Machine-learning estimates, not calculations

crystal  functional  work of separation per unit area [J m-2]
Cmc21 SrBi2Ta2O9(100) on Ibam Na3AgO2(001)  ML-r2SCAN+rVV10  0.66